# ML estimates for materials that may not exist (not simulated directly)

Q: What does ML-DFT (r2SCAN) give for non-crystalline Sc<sub>3</sub>Co<sub>2</sub> (remark: a learned potential made the glass)?
A: The mass density ρ<sub>m</sub> is 4.59 g/cm3.

Q: What does ML-r²SCAN+rVV10 give for amorphous In20Se71Te9 (remark: a learned potential made the glass)?
A: The mass density ρ<sub>m</sub> is 5.07 g/cm3.

Q: What does ML-r²SCAN+rVV10 give for Bi-doped SiO<sub>2</sub> glass (16 cation % Bi) (remark: a learned potential made the glass)?
A: The mass density ρ<sub>m</sub> is 3.25 g/cm3.

Task: estimate the ML-r²SCAN+rVV10 result for Si-Te-Al-B-O glass (cation ratio Si:Te:Al:B = 45:28:14:13) (remark: a learned potential made the glass).
Answer: mass density ρ<sub>m</sub> 3.34 g/cm3

Task: estimate the ML-r²SCAN+rVV10 result for P-In-W-O glass (cation ratio P:In:W = 72:17:11) (remark: a learned potential made the glass).
Answer: mass density ρ<sub>m</sub> 3.55 g/cm3

Q: What does ML-r²SCAN+rVV10 give for amorphous As11Si7Se54S28 (remark: a learned potential made the glass)?
A: The mass density ρ<sub>m</sub> is 3.48 g/cm3.

Q: What does ML-r²SCAN+rVV10 give for Ga-Sn-W-O glass (cation ratio Ga:Sn:W = 60:26:14) (remark: a learned potential made the glass)?
A: The mass density ρ<sub>m</sub> is 5.89 g/cm3.

Q: What does ML-r²SCAN+rVV10 give for Zn-Mg-Al-O glass (cation ratio Zn:Mg:Al = 66:21:13) (remark: a learned potential made the glass)?
A: The mass density ρ<sub>m</sub> is 4.61 g/cm3.

Task: estimate the ML-DFT (r2SCAN) result for amorphous Co73Ta13In14 (remark: a learned potential made the glass).
Answer: mass density ρ<sub>m</sub> 10.39 g/cm3

Q: What does ML-r²SCAN+rVV10 give for Sn-Zr-In-O glass (cation ratio Sn:Zr:In = 58:28:14) (remark: a learned potential made the glass)?
A: The mass density ρ<sub>m</sub> is 6.28 g/cm3.

Task: estimate the ML-r²SCAN+rVV10 result for amorphous Si91Ca9 oxynitride with 66% N (remark: a learned potential made the glass).
Answer: mass density ρ<sub>m</sub> 2.87 g/cm3

Q: What does ML-r²SCAN+rVV10 give for Hf<sub>23.8</sub>Zr<sub>16.5</sub>O<sub>17.9</sub>N<sub>41.8</sub> glass (remark: a learned potential made the glass)?
A: The mass density ρ<sub>m</sub> is 8.30 g/cm3.

Q: What does ML-DFT (r2SCAN) give for non-crystalline iron-phosphorus-carbon (79 at.% Fe, 9 at.% P and 12 at.% C) (remark: a learned potential made the glass)?
A: The mass density ρ<sub>m</sub> is 7.23 g/cm3.

Task: estimate the ML-DFT (r2SCAN) result for non-crystalline tantalum-hafnium-boron (65 at.% Ta, 14 at.% Hf and 21 at.% B) (remark: a learned potential made the glass).
Answer: mass density ρ<sub>m</sub> 14.78 g/cm3

Q: What does ML-r²SCAN+rVV10 give for barium-tellurium-selenium-sulfur glass (26 at.% Ba, 31 at.% Te, 39 at.% Se and 4 at.% S) (remark: a learned potential made the glass)?
A: The mass density ρ<sub>m</sub> is 5.20 g/cm3.

Q: What does ML-r²SCAN+rVV10 give for amorphous Hf12In10Ge78 (remark: a learned potential made the glass)?
A: The mass density ρ<sub>m</sub> is 6.84 g/cm3.

Task: estimate the ML-r²SCAN+rVV10 result for amorphous Si77Zr18Zn5 oxynitride with 50% N (remark: a learned potential made the glass).
Answer: mass density ρ<sub>m</sub> 3.38 g/cm3

Task: estimate the ML-r²SCAN+rVV10 result for Ta-Si-Hf-O glass (cation ratio Ta:Si:Hf = 67:26:7) (remark: a learned potential made the glass).
Answer: mass density ρ<sub>m</sub> 6.23 g/cm3

Task: estimate the ML-r²SCAN+rVV10 result for amorphous Ta45Zr42Hf13 oxide (remark: a learned potential made the glass).
Answer: mass density ρ<sub>m</sub> 7.15 g/cm3

Q: What does ML-r²SCAN+rVV10 give for In-Sn-Ga-Al-O glass (cation ratio In:Sn:Ga:Al = 48:27:20:5) (remark: a learned potential made the glass)?
A: The mass density ρ<sub>m</sub> is 6.38 g/cm3.

Q: What does ML-r²SCAN+rVV10 give for germanium-antimony-tellurium-sulfur glass (30 at.% Ge, 37 at.% Sb, 19 at.% Te and 14 at.% S) (remark: a learned potential made the glass)?
A: The mass density ρ<sub>m</sub> is 5.37 g/cm3.

Q: What does ML-r²SCAN+rVV10 give for La-Zr-Hf-O glass (cation ratio La:Zr:Hf = 54:30:16) (remark: a learned potential made the glass)?
A: The mass density ρ<sub>m</sub> is 6.50 g/cm3.

Q: What does ML-r²SCAN+rVV10 give for boron-selenium-sulfur glass (9 at.% B, 65 at.% Se and 26 at.% S) (remark: a learned potential made the glass)?
A: The mass density ρ<sub>m</sub> is 3.48 g/cm3.

Q: What does ML-r²SCAN+rVV10 give for germanium-arsenic-tellurium-selenium glass (28 at.% Ge, 9 at.% As, 15 at.% Te and 48 at.% Se) (remark: a learned potential made the glass)?
A: The mass density ρ<sub>m</sub> is 4.54 g/cm3.

Task: estimate the ML-DFT (r2SCAN) result for tungsten-tellurium glass (26 at.% W and 74 at.% Te) (remark: a learned potential made the glass).
Answer: mass density ρ<sub>m</sub> 7.27 g/cm3

Q: What does ML-r²SCAN+rVV10 give for amorphous Si85Zn9B6 oxide (remark: a learned potential made the glass)?
A: The mass density ρ<sub>m</sub> is 2.35 g/cm3.

Q: What does ML-r²SCAN+rVV10 give for amorphous Nb45Ti29Ge26 oxide (remark: a learned potential made the glass)?
A: The mass density ρ<sub>m</sub> is 4.07 g/cm3.

Task: estimate the ML-r²SCAN+rVV10 result for arsenic-tellurium-selenium glass (13 at.% As, 76 at.% Te and 11 at.% Se) (remark: a learned potential made the glass).
Answer: mass density ρ<sub>m</sub> 5.51 g/cm3

Task: estimate the ML-r²SCAN+rVV10 result for magnesium-indium-tellurium glass (32 at.% Mg, 10 at.% In and 58 at.% Te) (remark: a learned potential made the glass).
Answer: mass density ρ<sub>m</sub> 4.80 g/cm3

Task: estimate the ML-DFT (r2SCAN) result for amorphous Al73B18C9 (remark: a learned potential made the glass).
Answer: mass density ρ<sub>m</sub> 3.34 g/cm3

Q: What does ML-r²SCAN+rVV10 give for Te-Al-O glass (cation ratio Te:Al = 74:26) (remark: a learned potential made the glass)?
A: The mass density ρ<sub>m</sub> is 5.02 g/cm3.

Task: estimate the ML-r²SCAN+rVV10 result for Si-Na-Ti-Ta-O glass (cation ratio Si:Na:Ti:Ta = 47:29:12:12) (remark: a learned potential made the glass).
Answer: mass density ρ<sub>m</sub> 3.28 g/cm3